| Compound | Symmetry | Method | Result |
|---|---|---|---|
| calcium niobium oxynitride | P2_1/c | ML-r2SCAN | absolute infrared intensity of the most intense band 1889 km/mol |
| Ca3InP2S8 | C2 | ML-r2SCAN | atomisation energy per atom 4.07 eV/atom |